Estimates from a network trained on simulations for materials that may not exist

We ran ML-DFT (r2SCAN) on the crystalline Ta₃Pt/amorphous SiO₂ interface (remark: a learned potential made the glass) and found that its ideal work of separation with unrelaxed surfaces is 2.40 J m⁻².

When RbBiIn₂Br₆ in R3 is calculated with ML-r2SCAN+rVV10, the mh* is 3.5 m0.

We ran ML-DFT (r2SCAN) on Zr₅Hf₂C₃ in R-3m and found that its K0 is 131 GPa.

We ran ML-DFT (r2SCAN) on Sr2In2Si in C2/c and found that its ħω_p is 2.33 eV.

We ran ML-r2SCAN+rVV10 with HSE06 band edges on Cmc21 WP2(111) on Pna21 ZnSiN2(010) (remark: this method failed a lab check) and found that its φBn is 2.05 eV.

When Ta₃W₂Mo₄ in P-3m1 is calculated with ML-DFT (PBEsol), the K0 is 267 GPa.

When a (101)-oriented Cs₁₅LaCoBiH₁₃ surface in P4/nmm is calculated with ML-DFT (r2SCAN), the γ_surf is 0.14 J m⁻².

We ran ML-r2SCAN+rVV10 on a-HfZrAlOx (Hf:Zr:Al = 49:37:14) (remark: a learned potential made the glass) and found that its ρ is 7.29 g/cm^3.

When bilayer Ta2SiTe4 is calculated with ML-r2SCAN+rVV10 (remark: this method failed a lab check), the work of adhesion is 0.338 J m⁻².

We ran ML-r2SCAN and r2SCAN+rVV10 on K₂WS₄ in I-42m and found that its static dielectric constant is 7.0.

We ran ML-r2SCAN+rVV10 with HSE06 band edges on Co₂FeGa(100) on ilmenite-type CaSnO₃(10-14) (remark: this method failed a lab check) and found that its φBn is 0.87 eV.

We ran ML-r2SCAN+U and HSE06 on Mn₃Fe₄V₆O₂₄ in P-1 and found that its ε∞ is 4.57.